Surrogate-model predictions

diamond-cubic Ge (Fd-3m), interstitial C as a nearest neighbour of the Li_i defect
functional: ML-predicted HSE06
binding energy, neutral complex from neutral partners: 1.03 eV

alpha-Al2O3 (R-3c), interstitial Cu next to interstitial O
functional: ML-estimated HSE06
binding energy evaluated at mid-gap: 0.97 eV

ZnO (P63mc), migration of interstitial Mo, wurtzite, charge +4
functional: estimated HSE06
activation energy for migration: 1.45 eV

4H-SiC (P63mc), Ca on C's site next to interstitial vanadium (V, which isn't a vacancy)
functional: ML-predicted HSE
association energy for (Ca_C-vanadiumᵢ)[+] from Ca_C[0] + vanadiumᵢ[+] (> 0 is attractive): 2.73 eV

bulk 2H-WS2, Ga-on-W substitution directly beside substitutional Ti on the W site
functional: surrogate HSE06
binding energy (positive if they attract) (between neutral defects): 0.2 eV

zinc-blende ZnS (F-43m), first-neighbour pair formed by the Ni interstitial and the N-on-S substitution
functional: estimated HSE06
binding energy of the 0 complex: 0.97 eV

wurtzite GaN, complex of a lithium atom occupying a gallium site and a nitrogen atom at an interstitial site
functional: estimated HSE06
binding energy with pair and constituents neutral: 4.07 eV

alpha-quartz SiO2 (P3221), first-neighbour pair formed by Sn occupying one Si site and substitutional Y on the Si site
functional: surrogate HSE06
charge-neutral pair binding energy: 0.27 eV